Estimated by a model fitted to DFT

ML-r²SCAN+rVV10 run on Tc(101̄1) (P6₃/mmc) on an YSi₂(101̄1) (P6/mmm) substrate finished: work per unit area to separate the interface into two free surfaces = 3.75 J/m²
ML-r²SCAN+rVV10 run on Pd(111) on V2O5(001) (shcherbinaite structure) (remark: this method failed a lab check: a work of adhesion's change between two substrates) finished: reversible work per unit area to separate the interface into two free surfaces = 0.8 J/m²
ML-r²SCAN+rVV10 run on Pm-3n Nb3Sn(111) on Fm-3m PtIn2(111) finished: work per unit area to separate the interface into two free surfaces = 2.9 J/m²
ML-r²SCAN+rVV10 run on Os(0001) (P6₃/mmc) on a BeS(110) (F4̄3m) substrate (remark: this method failed a lab check: work of separation) finished: work per unit area to separate the interface into two free surfaces = 1.65 J/m²
ML-r²SCAN+rVV10 run on LaCu₂(101̄1) (P6/mmm) on a ZnO(112̄0) (P6₃mc) substrate (remark: this method failed a lab check: work of separation) finished: work per unit area to separate the interface into two free surfaces = 2.03 J/m²
ML-r²SCAN+rVV10 run on Cu(100) (Fm3̄m) on a FeNi(001) (P4/mmm) substrate finished: work per unit area to separate the interface into two free surfaces = 4 J/m²
ML-r²SCAN+rVV10 run on GaN(110) (F4̄3m) on a Cu₃TaSe₄(110) (P4̄3m) substrate finished: work per unit area to separate the interface into two free surfaces = 0.9 J/m²
ML-r²SCAN+rVV10 run on Cu₂O(110) (Pn3̄m) on a RbI(110) (Fm3̄m) substrate finished: work per unit area to separate the interface into two free surfaces = 0.78 J/m²
ML-r²SCAN+rVV10 run on P63/mmc LaSeF(0001) on R-3m CuGaO2(01-12) finished: work per unit area to separate the interface into two free surfaces = 0.67 J/m²
ML-r²SCAN+rVV10 run on Fd-3m NdMg2(111) on P63/mmc MoS2(0001) (remark: this method failed a lab check: work of separation) finished: work per unit area to separate the interface into two free surfaces = 1.32 J/m²
ML-r²SCAN+rVV10 run on YbHg(110) (Pm3̄m) on a Ta₂N(101̄0) (P3̄1m) substrate finished: work per unit area to separate the interface into two free surfaces = 2.78 J/m²
ML-r²SCAN+rVV10 run on Ti(101̄0) (P6₃/mmc) on a TiH₂(101) (I4/mmm) substrate finished: work per unit area to separate the interface into two free surfaces = 3.15 J/m²